Estimated by a model fitted to DFT

1. bromellite (BeO), Cu_Be–H_i center: ML-predicted HSE06 (remark: shallow levels aren't counted) transition level above valence band (+2/+1) 0.22 eV
2. C in No. 227, O_C–Sb_C center: surrogate HSE06 (remark: shallow levels aren't counted) transition level above valence band (+1/0) 2.31 eV
3. Si-I, Zn_Si–Fe_i center: surrogate HSE06 (remark: shallow levels aren't counted) transition level above valence band (+1/0) 0.15 eV
4. wurtzite AlN, P_Al–V_N center: ML-predicted HSE06 (remark: shallow levels aren't counted) transition level above valence band (+4/+3) 0.22 eV
5. CuAu-type In0.5Ga0.5As, C_Ga–Co_i center, an ordered alloy: ML-estimated HSE06 (remark: shallow levels aren't counted) transition level above valence band (+2/0) 0.57 eV
6. zircon (ZrSiO4), Re_Si–Mn_i center: ML-HSE06 (remark: shallow levels aren't counted) transition level above valence band (+3/+2) 2.44 eV
7. 3C-SiC in No. 216, H_C–Mo_Si center: surrogate HSE06 (remark: shallow levels aren't counted) transition level above valence band (+1/0) 1.02 eV
8. monoclinic ZrO2 in No. 14, V_O–F_i center: ML-estimated HSE06 (remark: shallow levels aren't counted) transition level above valence band (0/-1) 4.38 eV
9. HfSiO4 in I41/amd, Al on Si's site next to B on Si's site: estimated HSE06 (remark: shallow levels aren't counted) transition level above valence band (0/-1) 1.42 eV
10. zincblende InP in No. 216, S_P–W_In center: surrogate HSE06 (remark: shallow levels aren't counted) transition level above valence band (+2/+1) 0.88 eV
11. monoclinic HfO2, C_Hf–Fe_Hf center: ML-HSE06 (remark: shallow levels aren't counted) transition level above valence band (+1/0) 0.84 eV
12. alpha-quartz SiO2, Be_i–Li_i center: ML-predicted HSE06 (remark: shallow levels aren't counted) transition level above valence band (+3/+1) 3.76 eV
13. wurtzite ZnO in P63mc, As on O's site next to Fe on Zn's site: ML-HSE06 (remark: shallow levels aren't counted) transition level above valence band (+3/+2) 0.08 eV
14. ceria (CeO2) in No. 225, Mo_Ce–Te_O center: ML-HSE06 (remark: shallow levels aren't counted) transition level above valence band (+6/+4) 0.71 eV
15. beta-Si3N4, Mg_Si–S_N center: ML-HSE06 (remark: shallow levels aren't counted) transition level above valence band (0/-1) 0.99 eV
16. zinc-blende GaAs in F-43m, Se on As's site next to Ti on Ga's site: ML-HSE06 (remark: shallow levels aren't counted) transition level above valence band (+1/0) 1.33 eV
17. tetragonal SrTiO3 in I4/mcm, Sr on O's site next to W on Ti's site: estimated HSE06 (remark: shallow levels aren't counted) transition level above valence band (+1/0) 3.05 eV
18. α-Al2O3 in R-3c, Hf on Al's site next to interstitial vanadium (V, which isn't a vacancy): surrogate HSE06 (remark: shallow levels aren't counted) transition level above valence band (+4/+3) 1.74 eV
19. monoclinic Ga2O3, I_O–Zr_Ga center: surrogate HSE06 (remark: shallow levels aren't counted) transition level above valence band (+3/+2) 0.39 eV
20. molybdenite (MoS2) in No. 194, Cl_S–Fe_i center: ML-predicted HSE06 (remark: shallow levels aren't counted) transition level above valence band (+2/+1) 0.27 eV
21. alpha-quartz GeO2 in P3121, S on O's site next to interstitial Na: ML-predicted HSE06 (remark: shallow levels aren't counted) transition level above valence band (0/-1) 4.29 eV
22. MgO in No. 225, Be_Mg–Hf_Mg center: ML-HSE06 (remark: shallow levels aren't counted) transition level above valence band (0/-1) 6.26 eV
23. h-BN, substitutional Cl on the N site adjacent to interstitial vanadium: ML-HSE06 (remark: shallow levels aren't counted) transition level above valence band (0/-1) 4.71 eV
24. alpha-SnO in No. 129, P_O–V_Sn center: ML-HSE06 (remark: shallow levels aren't counted) transition level above valence band (-1/-2) 0.53 eV